Machine-learning estimates for materials that may not exist

Within ML-DFT-r2SCAN, Ta4NbTi5 [P4/mmm] is found to have a permittivity at 633 nm (ε1) of -3.8. Mg2WPd9 [P4/mmm] was studied in ML-DFT-r2SCAN, where its permittivity at 633 nm (ε1) equals -7.5. Within ML-DFT-r2SCAN, Nb4Ru5Pt [C2/m] is found to have a permittivity at 633 nm (ε1) of 10.0. Within ML-DFT-r2SCAN, MgSc2TaN4 [P2/m] is found to have a permittivity at 633 nm (ε1) of 3.2. Within ML-DFT-r2SCAN, Ba2CuLa3Ga4 [P-4m2] is found to have a permittivity at 633 nm (ε1) of -1.9. Within ML-DFT-r2SCAN, Ba2LaGe [P4mm] is found to have a permittivity at 633 nm (ε1) of 1.4. Within ML-DFT-r2SCAN, DyMg2In3 [P4/mmm] is found to have a permittivity at 633 nm (ε1) of -14.5. La2Ir [P4_2/mnm] was studied in ML-DFT-r2SCAN, where its permittivity at 633 nm (ε1) equals -4.0. Within ML-DFT-r2SCAN, NiGeSb2 [P21/c] is found to have a permittivity at 633 nm (ε1) of -0.4. Ca2NiIrSb2 [Pmmm] was studied in ML-DFT-r2SCAN, where its permittivity at 633 nm (ε1) equals 1.0. Ba2Sr2Cu [P4/mmm] was studied in ML-DFT-r2SCAN, where its permittivity at 633 nm (ε1) equals -6.9. Nb6CSe2 [P-1] was studied in ML-DFT-r2SCAN, where its permittivity at 633 nm (ε1) equals 1.2. TaOs3 [P6_3/mmc] was studied in ML-DFT-r2SCAN, where its permittivity at 633 nm (ε1) equals 3.1. Pm9Ti5CuAu15 [C2] was studied in ML-DFT-r2SCAN, where its permittivity at 633 nm (ε1) equals -3.1. CaLaMg4Ni2 [Amm2] was studied in ML-DFT-r2SCAN, where its permittivity at 633 nm (ε1) equals -6.4. Y8SnP4S3 [R-3m] was studied in ML-DFT-r2SCAN, where its permittivity at 633 nm (ε1) equals 4.1.